## Sr10Ca5W2Mo3O30 in C2/m
ML-DFT-r2SCAN results
hole mass: 4.8 m_e

## La6Th2MgSe10S4 in Pnma
ML-r2SCAN+rVV10 results
hole mass: 0.86 m_e

## ScAlInGaS6 in I212121
ML-DFT-r2SCAN results
hole mass: 1.51 m_e

## KMg2IO6 in Pnnm
ML-DFT-r2SCAN results
hole mass: 5.7 m_e

## C14H12BClNb2O2 in C2/m
ML-r2SCAN+rVV10 results
hole mass: 8.8 m_e

## Sr3(IO3)2Cl4 in C2/c
ML-DFT-r2SCAN results
hole mass: 6.9 m_e

## indium dibromide (InBr2) in Pnna
ML-r2SCAN+rVV10 results
hole mass: 2.46 m_e

## ordered CdSe0.75S0.25 in Pmm2
ML-r2SCAN+rVV10 results
hole mass: 0.70 m_e